compound  symmetry  theory  ρ(300 K) [micro-ohm cm]
Ta₂TcNi₃Bi₄BMo₂  P-4m2, No. 115  ML-DFT-r2SCAN  67